Output of a DFT surrogate for known or invented materials:

With ML-G0W0 with spin-orbit coupling, we obtain for orthorhombic MgTeO<sub>4</sub> (space group Pbcn, orthorhombic) an estimated band gap E<sub>g</sub> of 4.8 eV. With ML-hybrid DFT (HSE06), we obtain for SrCa3Ge2 (space group Pmc21) an estimated band gap E<sub>g</sub> of 0.8 eV. With ML-hybrid DFT (HSE06), we obtain for Rb2Hg3Br8 (space group Cm) an estimated band gap E<sub>g</sub> of 3.2 eV. Calculations on monoclinic Be<sub>2</sub>Si<sub>2</sub>BiAs<sub>3</sub> (space group C2, monoclinic) with ML-hybrid DFT (HSE06) yield an estimated band gap E<sub>g</sub> of 1.1 eV. With ML-hybrid DFT (HSE06), we obtain for monoclinic K<sub>4</sub>BaO<sub>3</sub> (space group Cc, monoclinic) an estimated band gap E<sub>g</sub> of 2.8 eV. With ML-GW (G₀W₀@r2SCAN), we obtain for monoclinic LiTi<sub>3</sub>Cl<sub>8</sub> (space group Cm, monoclinic) an estimated band gap E<sub>g</sub> of 1.1 eV. Calculations on tetragonal Na<sub>4</sub>SrCaO<sub>4</sub> (space group I4<sub>1</sub>/amd, tetragonal) with ML-G0W0 with spin-orbit coupling yield an estimated band gap E<sub>g</sub> of 4.9 eV. With ML-hybrid DFT (HSE06), we obtain for monoclinic Be<sub>2</sub>P<sub>4</sub>Pd<sub>4</sub>Se<sub>3</sub>S<sub>4</sub> (space group P2<sub>1</sub>, monoclinic) an estimated band gap E<sub>g</sub> of 1.5 eV. With ML-hybrid DFT (HSE06), we obtain for tetragonal NbSiSnBiSe<sub>8</sub> (space group P4/mmm, tetragonal) an estimated band gap E<sub>g</sub> of 0.1 eV. Calculations on K3Al2(PO4)3 (space group Ia-3d) with ML-hybrid DFT (HSE06) yield an estimated band gap E<sub>g</sub> of 7.0 eV. Calculations on trigonal Sr<sub>2</sub>SnAsF<sub>3</sub> (space group P3m1, trigonal) with ML-hybrid DFT (HSE06) yield an estimated band gap E<sub>g</sub> of 1.6 eV. With ML-hybrid DFT (HSE06), we obtain for monoclinic FeC<sub>4</sub> (space group C2/m, monoclinic) an estimated band gap E<sub>g</sub> of 0.0 eV. Calculations on AuBa3N (space group P2_1/m, no. 11) with ML-hybrid DFT (HSE06) yield an estimated band gap E<sub>g</sub> of 0.0 eV. Calculations on In3TbF6 (space group R3, no. 146) with ML-hybrid DFT (HSE06) (remark: 4f levels left out) yield an estimated band gap E<sub>g</sub> of 3.1 eV. Calculations on tetragonal BaSe<sub>3</sub> (space group P-42<sub>1</sub>m, tetragonal) with ML-GW (G₀W₀@r2SCAN) yield an estimated band gap E<sub>g</sub> of 2.2 eV. Calculations on rhombohedral NaAlO<sub>2</sub> (space group R-3m, rhombohedral) with ML-hybrid DFT (HSE06) yield an estimated band gap E<sub>g</sub> of 7.1 eV. With ML-GW (G₀W₀@r2SCAN), we obtain for loellingite FeAs<sub>2</sub> an estimated band gap E<sub>g</sub> of 0.6 eV. Calculations on orthorhombic CuMnTeS (space group Pna2<sub>1</sub>, orthorhombic) with ML-hybrid DFT (HSE06) yield an estimated band gap E<sub>g</sub> of 0.0 eV. Calculations on triclinic C<sub>4</sub>H<sub>12</sub>BKO<sub>12</sub>Sr (space group P1, triclinic) with ML-hybrid DFT (HSE06) yield an estimated band gap E<sub>g</sub> of 6.3 eV. With ML-GW (G₀W₀@r2SCAN), we obtain for rhombohedral NaScS<sub>2</sub> (space group R-3m, rhombohedral) an estimated band gap E<sub>g</sub> of 3.5 eV. With ML-hybrid DFT (HSE06), we obtain for BeSO3 (space group Amm2) an estimated band gap E<sub>g</sub> of 5.9 eV. With ML-hybrid DFT (HSE06), we obtain for orthorhombic K<sub>3</sub>Li<sub>4</sub>Ce<sub>2</sub>TlS<sub>8</sub> (space group Pnma, orthorhombic) an estimated band gap E<sub>g</sub> of 1.7 eV. Calculations on Hf12H10CrO3S (space group P21) with ML-hybrid DFT (HSE06) yield an estimated band gap E<sub>g</sub> of 0.0 eV. With ML-hybrid DFT (HSE06), we obtain for rhombohedral Hf<sub>3</sub>Ti<sub>2</sub>Sn (space group R-3m, rhombohedral) an estimated band gap E<sub>g</sub> of 0.0 eV.